{"compound": "interface of β-Al0.25In0.5Ga1.25O3 with β-Al0.75Ga1.25O3 grown on β-Ga2O3(010)", "method": "an ML model of a dielectric-dependent hybrid + spin-orbit coupling", "remark": "this method failed a lab check", "electron barrier from the first layer into the second [eV]": 1.09}
{"compound": "interface of β-In0.25Ga1.75O3 with β-AlIn0.5Ga0.5O3 grown on β-Al0.75In0.5Ga0.75O3(010)", "method": "an ML model of a dielectric-dependent hybrid + spin-orbit coupling", "remark": "this method failed a lab check", "electron barrier from the first layer into the second [eV]": 0.30}
{"compound": "NaSbO3/KTaO3 on AgTaO3(001)", "method": "an ML model of a dielectric-dependent hybrid + spin-orbit coupling", "remark": "this method failed a lab check", "electron barrier from the first layer into the second [eV]": 1.11}
{"compound": "β-Al1.5Ga0.5O3/β-In0.25Ga1.75O3 on β-Ga2O3(−201)", "method": "an ML model of a dielectric-dependent hybrid + spin-orbit coupling", "remark": "this method failed a lab check", "electron barrier from the first layer into the second [eV]": -1.26}
{"compound": "interface of KNbO3 with KTa0.75Nb0.25O3 grown on KNbO3(001)", "method": "an ML model of a dielectric-dependent hybrid + spin-orbit coupling", "remark": "this method failed a lab check", "electron barrier from the first layer into the second [eV]": 0.42}
{"compound": "interface of β-Al1.5Ga0.5O3 with β-In0.5Ga1.5O3 grown on β-Al1.25In0.5Ga0.25O3(001)", "method": "an ML model of a dielectric-dependent hybrid + spin-orbit coupling", "remark": "this method failed a lab check", "electron barrier from the first layer into the second [eV]": -1.55}
{"compound": "interface of β-In0.5Ga1.5O3 with β-Al1.25In0.25Ga0.5O3 grown on β-Ga2O3(001)", "method": "an ML model of a dielectric-dependent hybrid + spin-orbit coupling", "remark": "this method failed a lab check", "electron barrier from the first layer into the second [eV]": 0.99}
{"compound": "interface of Ca0.5Pb0.5HfO3 with Y0.5Bi0.5Sc0.75Lu0.25O3 grown on BiScO3(001)", "method": "an ML model of a dielectric-dependent hybrid + spin-orbit coupling", "remark": "this method failed a lab check", "electron barrier from the first layer into the second [eV]": -0.37}
{"compound": "interface of KTaO3 with K0.5Na0.5Ta0.25Nb0.75O3 grown on K0.5Na0.5TaO3(001)", "method": "an ML model of a dielectric-dependent hybrid + spin-orbit coupling", "remark": "this method failed a lab check", "electron barrier from the first layer into the second [eV]": -0.47}
{"compound": "interface of β-Al1.5In0.5O3 with β-In0.25Ga1.75O3 grown on β-Ga2O3(001)", "method": "an ML model of a dielectric-dependent hybrid + spin-orbit coupling", "remark": "this method failed a lab check", "electron barrier from the first layer into the second [eV]": -0.95}
{"compound": "SrHfO3/Sr0.5Pb0.5Sn0.5Ge0.5O3 on BiInO3(001)", "method": "an ML model of a dielectric-dependent hybrid + spin-orbit coupling", "remark": "this method failed a lab check", "electron barrier from the first layer into the second [eV]": -3.20}
{"compound": "interface of NaTa0.5Nb0.5O3 with LaAl0.5Sc0.5O3 grown on YScO3(001)", "method": "an ML model of a dielectric-dependent hybrid + spin-orbit coupling", "remark": "this method failed a lab check", "electron barrier from the first layer into the second [eV]": 2.68}
{"compound": "interface of Ba0.5Ca0.5TiO3 with BaTiO3 grown on SrTiO3(001)", "method": "an ML model of a dielectric-dependent hybrid + spin-orbit coupling", "remark": "this method failed a lab check", "electron barrier from the first layer into the second [eV]": -0.05}
{"compound": "interface of β-Al0.5Ga1.5O3 with β-Al1.25In0.25Ga0.5O3 grown on β-Al0.25Ga1.75O3(010)", "method": "an ML model of a dielectric-dependent hybrid + spin-orbit coupling", "remark": "this method failed a lab check", "electron barrier from the first layer into the second [eV]": 0.25}
{"compound": "interface of LaGaO3 with CaSnO3 grown on BaHf0.75Ti0.25O3(001)", "method": "an ML model of a dielectric-dependent hybrid + spin-orbit coupling", "remark": "this method failed a lab check", "electron barrier from the first layer into the second [eV]": -1.52}
{"compound": "Sr0.5Pb0.5Zr0.5Sn0.5O3/Ca0.5Pb0.5HfO3 on KTaO3(001)", "method": "an ML model of a dielectric-dependent hybrid + spin-orbit coupling", "remark": "this method failed a lab check", "electron barrier from the first layer into the second [eV]": 0.68}
{"compound": "interface of SrTiO3 with BiInO3 grown on SrTi0.25Ge0.75O3(001)", "method": "an ML model of a dielectric-dependent hybrid + spin-orbit coupling", "remark": "this method failed a lab check", "electron barrier from the first layer into the second [eV]": 0.80}
{"compound": "interface of Ba0.5Pb0.5ZrO3 with PbZr0.5Hf0.5O3 grown on Ba0.5Sr0.5Hf0.5Sn0.5O3(001)", "method": "an ML model of a dielectric-dependent hybrid + spin-orbit coupling", "remark": "this method failed a lab check", "electron barrier from the first layer into the second [eV]": -0.65}
{"compound": "interface of YAlO3 with PbTiO3 grown on Ca0.5Pb0.5Zr0.75Ti0.25O3(001)", "method": "an ML model of a dielectric-dependent hybrid + spin-orbit coupling", "remark": "this method failed a lab check", "electron barrier from the first layer into the second [eV]": -3.11}
{"compound": "interface of Na0.5Ag0.5NbO3 with LaGa0.5In0.5O3 grown on KTaO3(001)", "method": "an ML model of a dielectric-dependent hybrid + spin-orbit coupling", "remark": "this method failed a lab check", "electron barrier from the first layer into the second [eV]": 2.17}
{"compound": "interface of BaHf0.5Ti0.5O3 with PbHfO3 grown on LaYO3(001)", "method": "an ML model of a dielectric-dependent hybrid + spin-orbit coupling", "remark": "this method failed a lab check", "electron barrier from the first layer into the second [eV]": 0.02}
{"compound": "interface of Ba0.5Pb0.5Hf0.25Sn0.75O3 with LaScO3 grown on Sr0.5Pb0.5Sn0.75Ti0.25O3(001)", "method": "an ML model of a dielectric-dependent hybrid + spin-orbit coupling", "remark": "this method failed a lab check", "electron barrier from the first layer into the second [eV]": 1.86}
{"compound": "interface of β-In0.25Ga1.75O3 with β-Al0.25In0.25Ga1.5O3 grown on β-Al1.5In0.25Ga0.25O3(010)", "method": "an ML model of a dielectric-dependent hybrid + spin-orbit coupling", "remark": "this method failed a lab check", "electron barrier from the first layer into the second [eV]": 0.24}
{"compound": "interface of PbSnO3 with LaScO3 grown on Ba0.5Pb0.5TiO3(001)", "method": "an ML model of a dielectric-dependent hybrid + spin-orbit coupling", "remark": "this method failed a lab check", "electron barrier from the first layer into the second [eV]": 2.63}